Surrogate-model predictions

WTe2(001)/Ba4As2O(001) by ML-r²SCAN+rVV10 (remark: this method failed a lab check: work of separation) -> W_sep 0.56 J m⁻²
Sb(0001)/SrPd5(10-10) by ML-r²SCAN+rVV10 -> W_sep 2.35 J m⁻²
PdCu3(110)/Ta3B2(110) by ML-r²SCAN+rVV10 -> W_sep 4.3 J m⁻²
Ir(001) on Ta-ended Ta2AlC(0001) (211 MAX structure) by ML-r²SCAN+rVV10 (remark: this method has passed no lab check, and failed one on pairs that react) -> W_sep 7.14 J m⁻²